Machine-learning estimates, not calculations

F-43m BeS(111)B on R-3m KDyS2(0001) by ML-estimated r2SCAN+rVV10 -> interfacial work of separation 0.4 J m⁻²
P6/mmm AlB2(0001) on Fm-3m Na2O(111) by ML-estimated r2SCAN+rVV10 (remark: this method failed a lab check: work of separation) -> interfacial work of separation 0.6 J m⁻²